a-Co₆₀Fe₂₇B₈Zr₅ was studied in ML-r²SCAN (remark: a learned potential made the glass), where its material density equals 8.2 g/cm3.

Within ML-HSE06, MnAlC2N2 (space group Pna21) is found to have a predicted bandgap of 2.2 eV.

the Si/Si₀.₄₆₈₇₅Ge₀.₄₃₇₅Sn₀.₀₉₃₇₅ interface, coherently strained to (001)-oriented Si was studied in ML-HSE06 + spin-orbit coupling (remark: this method failed a lab check), where its conduction band lineup (Si₀.₄₆₈₇₅Ge₀.₄₃₇₅Sn₀.₀₉₃₇₅ measured from Si) equals 0.1 eV.

Within ML-HSE06, Tm incorporated on the Co sublattice in orthorhombic Co₂O₃ (space group Fdd2) (remark: further charges may be stable; 4f levels left out) is found to have a trap level Et − Ev (1+/0) of 0.6 eV.

amorphous Al49Hf38La13 oxynitride with 10% N was studied in ML-r2SCAN with HSE06's shift (remark: a learned potential made the glass; this method failed a lab check), where its predicted optical gap E_opt from Tauc extrapolation equals 4.8 eV.

Ir2Bi (space group I4/mmm) was studied in ML-r²SCAN, where its bulk modulus K equals 118 GPa.

Within ML-r²SCAN, tetragonal RbIF₈ (space group P4/nmm) is found to have a formation energy per atom of -1.8 eV atom⁻¹.

A neutral Ti-site vacancy in monoclinic TiRhCu (space group C2/c) (Ti-rich conditions) was studied in ML-r²SCAN, where its formation energy equals 2.8 eV.

Within ML-r2SCAN+rVV10, InSn3SbBr2O5 (space group Pmn21) is found to have a formation energy per atom of -1.3 eV atom⁻¹.

The (010) surface of HfPdAu2 (space group Pmmn) was studied in ML-r²SCAN, where its specific surface energy equals 1.5 J/m2.

Within ML-r²SCAN, the (02-21) surface of SrCaHfSnO6 (space group R3) is found to have an ionisation energy of 5.4 eV.

The (130) surface of Cd2ZnSeS2 (space group Cmc21) (from the bulk band edges) was studied in ML-r²SCAN, where its ionisation energy equals 6.2 eV.

A (011̄1) slab of trigonal Ca₉Pb₃N₂ (space group P3̄m1) was studied in ML-r²SCAN, where its work function equals 3.0 eV.

Within ML-r²SCAN, Si in dilute solid solution in cubic Pd (space group Fm3̄m) is found to have a solution energy referenced to the solute's elemental chemical potential of -1.8 eV.

Within ML-r2SCAN+rVV10, monoclinic Cs₄TlAs₄ (space group C2/m) is found to have a bulk modulus K of 16 GPa.

monoclinic La₈IrIn₂ (space group C2/m) was studied in ML-r²SCAN, where its predicted bandgap equals 0.0 eV.